Machine-learning estimates, not calculations

surrogate DFT-HSE06 run on AlN (aluminum nitride), Ni-C pair (Ni_Al–C_N) (remark: shallow levels aren't counted) finished: transition level above valence band (+2/0) = 1.09 eV
surrogate DFT-HSE06 run on 4H-SiC [P63mc], Au on Si's site next to Si on C's site (remark: shallow levels aren't counted) finished: transition level below conduction band (+2/+1) = 2.92 eV
ML-predicted DFT-HSE06 run on sapphire (alumina), H-Sc pair (H_i–Sc_Al) finished: binding energy (positive if they attract) (Fermi level at the conduction band's bottom) = 0.57 eV
surrogate DFT-HSE06 run on alpha-quartz germanium dioxide [P3121, No. 152], Ga-Cd pair (Ga_Ge–Cd_Ge) finished: binding energy (positive if they attract) (between neutral defects) = 1.14 eV
surrogate DFT-HSE06 run on GaN (gallium nitride), Li-Ge pair (Li_i–Ge_Ga) finished: binding energy (positive if they attract) (Fermi level at the conduction band's bottom) = -0.47 eV
surrogate DFT-HSE06 run on wurtzite beryllium oxide, Na-H pair (Na_i–H_i) (remark: shallow levels aren't counted) finished: transition level above valence band (+2/0) = 4.54 eV
ML-estimated DFT-HSE06 run on fluorite-type calcium fluoride, interstitial Ge diffusion, 4+ charge state finished: migration barrier = 2.31 eV
estimated DFT-HSE06 run on InGaZnO4 (IGZO) [P2/m, No. 10], Ca-Be pair (Ca_Zn–Be_In), ordered arrangement of the alloy atoms finished: binding energy (positive if they attract) (Fermi level at the conduction band's bottom) = 0.3 eV
ML-DFT-r2SCAN run on hexagonal lanthanum oxide, interstitial Sr diffusion, 2+ charge state finished: migration barrier = 1.47 eV
surrogate DFT-HSE06 run on monoclinic zirconia [P21/c, No. 14], Cl-Sc pair (Cl_i–Sc_Zr) (remark: shallow levels aren't counted) finished: transition level below conduction band (0/-1) = 2.53 eV
ML-predicted DFT-HSE06 run on monoclinic hafnium oxide [P21/c, No. 14], O-Fe pair (O_i–Fe_Hf) (remark: shallow levels aren't counted) finished: transition level above valence band (-1/-3) = 2.72 eV
surrogate DFT-HSE06 run on Ga2O3 [C2/m], C migration by the interstitial mechanism, β-phase, charge +2 finished: migration barrier = 1.31 eV
ML-DFT-HSE06 run on GaSb (gallium antimonide), H-La pair (H_i–La_Ga) finished: binding energy (positive if they attract) (between neutral defects) = 0.3 eV
ML-DFT-HSE06 run on anatase titanium dioxide [I41/amd, No. 141], Cu-Be pair (Cu_Ti–Be_Ti) (remark: shallow levels aren't counted) finished: transition level above valence band (-2/-3) = 1.52 eV
estimated DFT-HSE06 run on beta-silicon nitride, Sc-C pair (Sc_Si–C_Si) (remark: shallow levels aren't counted) finished: transition level above valence band (+1/0) = 0.31 eV
ML-estimated DFT-HSE06 run on diamond cubic Si [Fd-3m], La on Si's site next to Sn on Si's site finished: binding energy (positive if they attract) (La_Si(+1) + Sn_Si(0) → La_Si–Sn_Si(+1)) = 0.37 eV